These calculated values have been blurred a little, so none is exact.

Entry for the oxygen vacancy in α-Al2O3: approximate hybrid DFT (HSE06) Ec − ε(0/-2) = about 0.02 eV.
With the approximate DFT (r2SCAN) functional, the metastable ε(-2/-3) − Ev for the complex formed by lithium substituting for beryllium and the oxygen vacancy in bromellite (BeO) (remark: Li_Be–v_O(-3) is lower with its parts further apart) works out to 8.30 eV.
The table lists the approximate hybrid DFT (HSE06) binding energy Eb (energy released on pairing) for neutral defects for the complex formed by niobium substituting for tungsten and the hydrogen interstitial in 2H-WSe2 as 1.51 eV.
Question: For the ZnS0.75Te0.25/Ge interface on GaAs(110) (remark: this method failed a lab check: barrier for electrons), what is the band offset CBM(second layer) − CBM(first layer) in approximate HSE06 with spin–orbit coupling? Answer: about 0.23 eV.
For the metastable ε(+6/+5) − Ev for C on O's site in HfO2 (Pca21) (remark: the host may rearrange around C_O(+6); C_O(+6) may not be converged), the approximate hybrid DFT (HSE06) value is about 3.26 eV.
In approximate DFT (r2SCAN), the metastable ε(0/-1) − Ev associated with P on C's site next to Si on C's site in C (Fd-3m) is about 4.42 eV.
Approximate r²SCAN+rVV10 with HSE06 band edges | a La2O3(0001) [P-3m1]/TlBr(110) [Pm-3m] stack | band offset VBM(film) − VBM(substrate) | -0.86 eV
System: a HfZrO4(101) [P-1] [baddeleyite (-101)]/Ag4SiO4(111) [P42/n] stack; functional: approximate r²SCAN+rVV10 with HSE06 band edges; band offset CBM(film) − CBM(substrate): 2.15 eV.
This section concerns Bi in place of Ge or Si at the interface of Si0.75Ge0.25 on Si(110) (0.6×10¹⁴ per cm²) (remark: the alloy is an ordered stand-in), whose E(solute at interface) − E(solute in bulk Si0.75Ge0.25) in approximate DFT (r2SCAN) is about -0.1 eV.
In the case of Na as an interstitial at the interface of Ge on Si(111) (1.95×10¹⁴ per cm²), the interface segregation energy E_seg with respect to bulk Ge from approximate hybrid DFT (HSE06) is about -0.07 eV.
The binding energy Eb (energy released on pairing) for neutral defects for the complex formed by aluminum substituting for zirconium and tantalum substituting for hafnium in ordered Hf0.5Zr0.5O2 (Pc, compositionally ordered alloy), according to approximate hybrid DFT (HSE06), is 4.17 eV.
Question: For the complex formed by hafnium substituting for indium and nitrogen substituting for oxygen in bixbyite In2O3 (Ia-3) (remark: Hf_In–N_O(+5) has rearranged away from the named sites; Hf_In–N_O(+5) may not be converged; Hf_In–N_O(+3) has rearranged away from the named sites), what is the ε(+5/+3) − Ev in approximate hybrid DFT (HSE06)? Answer: 1.24 eV.
In approximate r²SCAN+rVV10, the W_sep associated with P-6m2 MoP(10-11) on R3m NiS(11-20) is about 2.67 J/m2.
As for the complex formed by boron substituting for silicon and magnesium substituting for silicon in quartz (SiO2) (P3221), the ε(-1/-2) − Ev with approximate hybrid DFT (HSE06) comes out at about 3.15 eV.
